Neural-network predictions for materials that may not exist (not simulated directly)

Within ML-HSE06+SOC, the interface of Ga0.25Al0.75P with In0.5Al0.5As0.5625Sb0.4375, coherently strained to (001)-oriented In0.25Ga0.75As (remark: this method failed a lab check) is found to have a conduction-band offset (In0.5Al0.5As0.5625Sb0.4375 minus Al0.75Ga0.25P) of 0.4 eV. Within ML-HSE06+SOC, the interface of Al0.125In0.875Sb with InSb, coherently strained to (001)-oriented In0.875Al0.125Sb (remark: this method failed a lab check) is found to have a conduction-band offset (InSb minus In0.875Al0.125Sb) of -0.1 eV. Within ML-HSE06+SOC, GaAs0.875Sb0.125/Hg0.0625Zn0.9375S0.0625Se0.9375 on Si0.78125Ge0.21875(001) (remark: this method failed a lab check) is found to have a conduction-band offset (Hg0.0625Zn0.9375S0.0625Se0.9375 minus GaAs0.875Sb0.125) of -0.1 eV. Within ML-HSE06+SOC, the interface of GaAs0.5625P0.3125Sb0.125 with In0.0625Al0.6875Ga0.25P, coherently strained to (001)-oriented GaAs (remark: this method failed a lab check) is found to have a conduction-band offset (In0.0625Al0.6875Ga0.25P minus GaAs0.5625P0.3125Sb0.125) of -0.3 eV. the interface of In0.9375Ga0.0625As0.875Sb0.125 with GaSb, coherently strained to (001)-oriented GaSb was studied in ML-HSE06+SOC (remark: this method failed a lab check), where its conduction-band offset (GaSb minus In0.9375Ga0.0625As0.875Sb0.125) equals 0.9 eV. In0.6875Al0.0625Ga0.25As0.6875P0.3125/In0.875Ga0.125As on AlAs0.1875Sb0.8125(001) was studied in ML-HSE06+SOC (remark: this method failed a lab check), where its conduction-band offset (In0.875Ga0.125As minus In0.6875Al0.0625Ga0.25As0.6875P0.3125) equals -0.2 eV. the interface of GaSb0.5As0.5 with In0.5Al0.5As0.5625Sb0.4375, coherently strained to (001)-oriented InP was studied in ML-HSE06+SOC (remark: this method failed a lab check), where its conduction-band offset (In0.5Al0.5As0.5625Sb0.4375 minus GaAs0.5Sb0.5) equals 0.2 eV. the interface of Ga0.75Al0.25As with Zn0.125Cd0.5625Mg0.3125S0.5Se0.5, coherently strained to (001)-oriented InP was studied in ML-HSE06+SOC (remark: this method failed a lab check), where its conduction-band offset (Zn0.125Cd0.5625Mg0.3125S0.5Se0.5 minus Al0.25Ga0.75As) equals -0.1 eV. Within ML-HSE06+SOC, the interface of Ga0.6875In0.3125Sb with CdS, coherently strained to (001)-oriented InP (remark: this method failed a lab check) is found to have a conduction-band offset (CdS minus In0.3125Ga0.6875Sb) of -0.6 eV. In0.6875Al0.3125As/Hg0.125Cd0.375Mg0.5S on InP(001) was studied in ML-HSE06+SOC (remark: this method failed a lab check), where its conduction-band offset (Hg0.125Cd0.375Mg0.5S minus In0.6875Al0.3125As) equals 0.1 eV. Within ML-HSE06+SOC, the interface of In0.3125Al0.3125Ga0.375N with Ga0.25Al0.75N, coherently strained to (0001)-oriented GaN (remark: this method failed a lab check) is found to have a conduction-band offset (Al0.75Ga0.25N minus In0.3125Al0.3125Ga0.375N) of 1.4 eV. In0.5625Ga0.4375As/In0.875Al0.125P on In0.5Al0.5As(001) was studied in ML-HSE06+SOC (remark: this method failed a lab check), where its conduction-band offset (In0.875Al0.125P minus In0.5625Ga0.4375As) equals 0.5 eV. the interface of Ga0.875In0.125As with ZnTe, coherently strained to (001)-oriented In0.9375Ga0.0625As was studied in ML-HSE06+SOC (remark: this method failed a lab check), where its conduction-band offset (ZnTe minus In0.125Ga0.875As) equals 1.4 eV. In0.75Ga0.25As/AlAs0.625Sb0.375 on AlP0.6875Sb0.3125(001) was studied in ML-HSE06+SOC (remark: this method failed a lab check), where its conduction-band offset (AlAs0.625Sb0.375 minus In0.75Ga0.25As) equals 0.7 eV. Within ML-HSE06+SOC, the interface of Ge0.53125Si0.46875 with Si0.6875Ge0.28125Sn0.03125, coherently strained to (110)-oriented Ge (remark: this method failed a lab check) is found to have a conduction-band offset (Si0.6875Ge0.28125Sn0.03125 minus Si0.46875Ge0.53125) of -0.1 eV. the interface of Zn0.875Mg0.125Se0.625Te0.375 with In0.5Al0.375Ga0.125As0.875Sb0.125, coherently strained to (001)-oriented InP was studied in ML-HSE06+SOC (remark: this method failed a lab check), where its conduction-band offset (In0.5Al0.375Ga0.125As0.875Sb0.125 minus Zn0.875Mg0.125Se0.625Te0.375) equals -0.4 eV. Within ML-HSE06+SOC, the interface of Ga0.5625Al0.4375Sb with In0.5Al0.5As0.5625Sb0.4375, coherently strained to (001)-oriented GaSb (remark: this method failed a lab check) is found to have a conduction-band offset (In0.5Al0.5As0.5625Sb0.4375 minus Al0.4375Ga0.5625Sb) of -0.5 eV. Al0.5625Ga0.4375As0.0625P0.9375/In0.0625Ga0.9375As0.6875P0.3125 on GaAs(001) was studied in ML-HSE06+SOC (remark: this method failed a lab check), where its conduction-band offset (In0.0625Ga0.9375As0.6875P0.3125 minus Al0.5625Ga0.4375As0.0625P0.9375) equals 0.2 eV. the interface of AlSb0.9375P0.0625 with Zn0.3125Mg0.6875S0.0625Se0.9375, coherently strained to (110)-oriented InAs was studied in ML-HSE06+SOC (remark: this method failed a lab check), where its conduction-band offset (Zn0.3125Mg0.6875S0.0625Se0.9375 minus AlP0.0625Sb0.9375) equals -0.6 eV. Within ML-HSE06+SOC, the interface of Ge0.5Si0.5 with Ge0.21875Si0.78125, coherently strained to (001)-oriented Si (remark: this method failed a lab check) is found to have a conduction-band offset (Si0.78125Ge0.21875 minus Si0.5Ge0.5) of -0.1 eV. In0.5Ga0.5P/In0.0625Al0.9375As on AlAs0.375P0.625(001) was studied in ML-HSE06+SOC (remark: this method failed a lab check), where its conduction-band offset (In0.0625Al0.9375As minus In0.5Ga0.5P) equals -0.3 eV. In0.1875Al0.625Ga0.1875As/Ge on GaP(110) was studied in ML-HSE06+SOC (remark: this method failed a lab check), where its conduction-band offset (Ge minus In0.1875Al0.625Ga0.1875As) equals 0.1 eV. the interface of Al0.75Ga0.25As0.5625Sb0.4375 with Al0.5In0.5P, coherently strained to (001)-oriented In0.75Ga0.25P was studied in ML-HSE06+SOC (remark: this method failed a lab check), where its conduction-band offset (In0.5Al0.5P minus Al0.75Ga0.25As0.5625Sb0.4375) equals -0.3 eV. the interface of CdSe0.9375S0.0625 with ZnTe0.3125S0.6875, coherently strained to (001)-oriented GaAs0.4375Sb0.5625 was studied in ML-HSE06+SOC (remark: this method failed a lab check), where its conduction-band offset (ZnS0.6875Te0.3125 minus CdS0.0625Se0.9375) equals 0.8 eV.